Surrogate-model predictions (not calculations).

BL TaTe3 by ML-r2SCAN+rVV10 (remark: this method failed a lab check) → work of adhesion 0.404 J m⁻²
Cs1 Cu3 Se2 (space group P-3m1, trigonal) by ML-r2SCAN and r2SCAN+rVV10 → static k value 7.0
α-W(110)/cubic ZnS(111)B Schottky contact, coincidence cell 4 by ML-r2SCAN+rVV10 with HSE06 band edges (remark: this method failed a lab check) → n-SBH 1.50 eV
a-ZnO-SnO2-Al2O3-Ga2O3 (26.6 mol% SnO2, 10.4 mol% Al2O3 and 5.2 mol% Ga2O3, balance ZnO) by ML-r2SCAN+rVV10 (remark: a learned potential made the glass) → density 5.45 g/cm³